amorphous Sb41Sn31Zn28 oxide by ML-r2SCAN+rVV10 (remark: a learned potential made the glass) → density ρ 6.16 g/cm^3
Sr2V2Ta4N9 (C2/m) by ML-r²SCAN → estimated band gap 0.00 eV
In0.0625Al0.125Ga0.8125As/In0.6875Al0.0625Ga0.25P on InP(001) by ML-HSE06 with spin–orbit coupling (remark: this method failed a lab check) → conduction band discontinuity ΔEc (positive if higher in In0.6875Al0.0625Ga0.25P) 0.18 eV
tetragonal SrZnPF (P4/nmm, no. 129), Fe_Zn defect by ML-HSE (remark: further charges may be stable) → (+/0) defect level above the top of the valence band 0.41 eV
tetragonal Cu2Te2O5Cl2 (P-4, no. 81), (001) facet, from the bulk band edges by ML-HSE → ionisation energy 8.06 eV
Cu (111) contact to HfS2 (0001) by ML-r2SCAN+rVV10 with HSE06 band edges (remark: this method failed a lab check) → n-type Schottky barrier 0.22 eV
orthorhombic Ta3GaC (Cmcm, no. 63), (010) facet by ML-r²SCAN → E_surf 2.62 J/m^2
two-layer Tl2Te3 by ML-r2SCAN+rVV10 (remark: this method failed a lab check) → ideal work of separation 0.370 J/m^2
trigonal Sr3HfV2O9 (P-3m1, no. 164), (10-11) facet by ML-r²SCAN → E_ads(H) from r2SCAN -0.58 eV
HfRu (100) contact to MgAl2Se4 (0001) by ML-r2SCAN+rVV10 with HSE06 band edges (remark: this method failed a lab check) → n-type Schottky barrier 0.23 eV
Mg3B3P3N10 (P-1) by ML-r²SCAN → electron effective mass m* 0.90 m0
tetragonal CaSb2Au (I4/mmm, no. 139) by ML-r²SCAN → estimated band gap 0.00 eV